1. La7H6N4NiS2 (space group P21/c): ML-r2SCAN+rVV10 effective hole mass 5.6 mₑ
2. GdInS3 (space group I4_1/amd): ML-HSE06+D3 heat of formation -1.46 eV atom⁻¹
3. SrPd2Bi2 (space group P21/m), (100) surface: ML-r2SCAN+rVV10 work function 3.98 eV
4. K2TcF6 (space group P-3m1): ML-r2SCAN average electron effective mass 24.4 mₑ
5. La (space group P63/mmc), dilute Ge solute: ML-r2SCAN impurity solution energy relative to its pure element -1.39 eV
6. Ba(110) on In2O3(110) (bixbyite structure): ML-r2SCAN+rVV10 with HSE06 band edges barrier height Φ_Bn -0.66 eV
7. B6Sb2W3 (space group R-3c): ML-PBEsol rigidity modulus 85 GPa
8. Ti6Cu9Ge4 (100) (space group I-43d): ML-r2SCAN work function 4.29 eV
9. AuZn (space group Pnma): ML-r2SCAN mean linear CTE at 300 K 20.0 10⁻⁶/K
10. CoCr2O4(100) deposited on cubic TaN(100): ML-r2SCAN+rVV10 (remark: this method failed a lab check) interfacial work of separation 2.83 J m-2
11. AcIn2FeC3 (space group P-6m2): ML-r2SCAN K_0 104 GPa
12. MgBe2N2 (space group I4mm): ML-r2SCAN K_0 164 GPa
13. In0.6875Al0.3125As0.75Sb0.25/Si0.3125Ge0.6875 heterojunction, pseudomorphic on InP(110): ML-HSE06 + spin-orbit coupling (remark: this method failed a lab check) band offset CBM(second layer) − CBM(first layer) -0.29 eV
14. Sc2WIr5B2 (100) (space group P4/mbm): ML-r2SCAN work function 4.53 eV
15. Ti3AlN(111)/SiO2(110) (I-42d): ML-r2SCAN+rVV10 with HSE06 band edges (remark: this method failed a lab check) barrier height Φ_Bn 2.64 eV
16. CdIn4Sb4Se (space group Cm): ML-r2SCAN+rVV10 K_0 46.0 GPa
17. In0.9375Ga0.0625As/AlAs0.6875Sb0.3125 heterojunction, pseudomorphic on GaSb(001): ML-HSE06 + spin-orbit coupling (remark: this method failed a lab check) band offset CBM(second layer) − CBM(first layer) 0.96 eV
18. Cd3Cr9S16 (space group P6_3mc): ML-PBEsol K_0 88 GPa
19. CaTi3Se7 (space group Cm): ML-HSE06 clamped-ion dielectric permittivity ε(∞) 11.2
20. amorphous WMoN (atomic ratio W:Mo:N = 75:21:4): ML-r2SCAN (remark: a learned potential made the glass; the modulus is about 15% above a fully relaxed glass's) modulus of elasticity 221 GPa
21. Mn2C (space group P-1): ML-r2SCAN (remark: without LO-TO splitting) highest-frequency Γ mode without LO–TO splitting 660 cm-1
22. ZrPdIn (space group Pmmn), (111) surface: ML-r2SCAN work function 3.98 eV
23. GaAl3N4 (space group Cm), Al and Ga on each other's sites, charge: 0: ML-r2SCAN site-exchange energy for two neighboring atoms -0.14 eV
24. NiPtGa (space group C2/m): ML-HSE06 predicted energy band gap 0.00 eV